Rough figures, taken from calculations and perturbed at random

monoclinic HfO₂, zirconium replacing hafnium next to tungsten replacing hafnium by approximate HSE06 hybrid DFT → binding energy (positive if they attract) (between neutral defects) 0.17 eV
wurtzite ZnO (P6₃mc, no. 186), gallium replacing zinc next to copper replacing zinc by approximate HSE06 hybrid DFT → binding energy (positive if they attract) (Cu_Zn(0) + Ga_Zn(+1) → Cu_Zn–Ga_Zn(+1)) 0.2 eV